Machine-learning estimates, not calculations

According to surrogate HSE06, Nb on interstitial sites in charge state 0 in SiC (3C) has a hopping barrier for long-range diffusion of 1.85 eV.
At the estimated HSE06 level, B on Cd moving with a neighbouring V_Cd in charge state -1 in CdTe in F-43m (zinc-blende) shows a migration barrier of 2.12 eV.
At the estimated r2SCAN level, Te migration by the interstitial mechanism in SiO2 in P3221 (α-quartz, charge 0) shows a migration barrier of 0.61 eV.